Properties predicted by machine learning for possibly hypothetical materials.

Calculations on P-3m1 Mg3Sb2(0001) on F-43m InP(100) with ML-r2SCAN+rVV10 (remark: this method failed a lab check) yield a work of interfacial separation of 1.21 J/m².